Learned estimates of DFT results for possibly hypothetical materials (not first-principles results):

Compound, Space group, System, Functional, Remark, Result
(011̄2)-oriented LaAgO₂ surface, R3̄m, -, ML-DFT-r2SCAN, -, ionization potential (IP) 4.8 eV
NiSi contact on AlGaN₂(0001), -, -, ML-r2SCAN with HSE06 band edges, this method failed a lab check, n-type Schottky barrier 1.7 eV
B9As4PSe9, C2/m, "(001) surface, from the bulk band edges", ML-DFT-HSE06, -, ionization potential (IP) 5.4 eV
(100)-oriented GeI₃ surface, Pnma, -, ML-r2SCAN+rVV10, -, surface energy 0.1 J m⁻²
SrPrEuGeO₆, R3̄m, -, ML-DFT-HSE06, 4f levels left out, predicted band gap 3.3 eV
Zr₅Te₄ contact on c-BN(110), -, -, ML-r2SCAN with HSE06 band edges, this method failed a lab check, n-type Schottky barrier 2.7 eV
CaSnO₂, Cmcm, -, ML-DFT-HSE06, -, predicted band gap 1.7 eV
ordered Hf₀.₅Zr₁.₅N, P3̄m1, -, ML-DFT-r2SCAN, -, modulus of rigidity (G) 77 GPa
FeBiF6, R-3, at 300 K, ML-r2SCAN+U, -, lattice contribution to thermal conductivity in the isotopically pure limit 1.9 W/mK
KV₄O₉, Pc, -, ML-DFT-HSE06, -, static dielectric constant ε_0 14
amorphous In₀.₅₄Ge₀.₂₄Sn₀.₁₇W₀.₀₅O₁.₇₈, -, -, ML-r2SCAN+rVV10, a learned potential made the glass, Young's modulus 99 GPa
tetragonal BaS₃(001)/6H SiC(0001)B, -, -, ML-r2SCAN+rVV10 with HSE06 band edges, -, valence band lineup (BaS₃ measured from SiC) 0.6 eV
InAs/InGaAs (In fraction 0.375) heterojunction on GaAs(001), -, -, ML-HSE06 + SOC, this method failed a lab check, valence band lineup (InAs measured from In₀.₃₇₅Ga₀.₆₂₅As) 0.2 eV
antimony in molybdenum at 600 K, -, -, ML-DFT-r2SCAN, -, free energy of grain boundary segregation -1.1 eV
Sr₃Zn₈In₃, Immm, -, ML-DFT-r2SCAN, -, predicted band gap 0.0 eV
CsPbYCl₆, P312, -, ML-DFT-HSE06, -, predicted band gap 5.4 eV
Pt₅AuZn₂, Pbam, -, ML-DFT-r2SCAN, -, plasma energy 4.6 eV
In0.125Al0.625Ga0.25N/AlN on ZnO(0001), -, -, ML-HSE06 + SOC, this method failed a lab check, valence band lineup (In₀.₁₂₅Al₀.₆₂₅Ga₀.₂₅N measured from AlN) 0.2 eV
Hf₄Ti₄Zn₂S₃O₃, Amm2, -, "ML-r2SCAN, from the Fermi surface", -, average Drude plasma frequency 2.4 eV
MnNbP2H3Au3O14, P-1, -, ML-DFT-r2SCAN, -, electron effective mass m* 4 mₑ
Au(111) on BaO(110) (rock salt structure), -, -, ML-r2SCAN+rVV10 with HSE06 band edges, -, n-type Schottky barrier 1.8 eV
Y₂SrF₈, P2₁2₁2, -, ML-DFT-HSE06, -, optical dielectric constant 2.3
NiB contact on InGaAs₂(001), -, -, ML-DFT-r2SCAN, -, interface energy per unit area 1.0 J m⁻²
BaV₂S₆, Pbam, "S vacancy diffusion, ion charge: -2, path: the easiest", ML-r2SCAN on a learned potential's paths, -, migration barrier 0.6 eV